{"formula": "Rb2Sn2BiSb", "sg": "P3m1", "case": "Rb on Bi's site, in the growth that favours it most", "xc": "ML-r2SCAN+rVV10 with HSE06 band edges", "remark": "further charges may be stable", "E_form at the VBM (q = +1) [eV]": 1.80}
{"formula": "cesium oxalate", "sg": "P21/c", "case": "Vac_{C}, optimal growth conditions for forming the defect", "xc": "ML-r2SCAN with HSE06 band edges", "remark": "further charges may be stable", "E_form at the VBM (q = +1) [eV]": 1.62}